As2Te2O9 (Cc), interstitial O
functional: ML-r2SCAN with HSE06 band edges
remark: further charges may be stable
ε(0/+1) − E<sub>v</sub>: 1.2 eV

Bi<sub>3</sub>Ta/a-ZrO<sub>2</sub> interface, with 2 O/nm² at the interface
functional: ML-r²SCAN
remark: a learned potential made the glass; this method failed a lab check
gate electrode EWF: 4.3 eV

FeCo3Mo3N2 (Fd-3m)
functional: ML-r²SCAN
resistivity ρ at 300 K: 101 μΩ·cm

1T-TaS<sub>2</sub>–single-layer phosphorene interface
functional: ML-r2SCAN+rVV10 with HSE06 band edges
remark: this method failed a lab check
Schottky barrier height for electrons: 1.2 eV

4H SiC(0001)A on R-3c Ga2O3(01-12)
functional: ML-r2SCAN+rVV10 with HSE06 band edges
valence-band offset (film minus the substrate): 2.6 eV

I4/mmm WSi2(001) on Pm-3m Mg3NF3(100)
functional: ML-r2SCAN+rVV10
remark: this method failed a lab check
ideal work of separation (W<sub>sep</sub>): 1.3 J m⁻²

YbPtGe (1 0 0) (No. 62)
functional: ML-RPBE
adsorption energy of atomic hydrogen at the GGA-RPBE level: -0.2 eV

Fr<sub>3</sub>Fe<sub>2</sub>Te<sub>4</sub> (No. 62)
functional: ML-r2SCAN+rVV10
electron effective mass: 10 m0